Rough figures, taken from calculations and perturbed at random

approximate HSE run on diamond-cubic Ge (Fd-3m), As on Ge's site next to P on Ge's site finished: binding energy (positive if they attract) (As_Ge(+1) + P_Ge(+1) + e⁻ → As_Ge–P_Ge(+1)) = -0.1 eV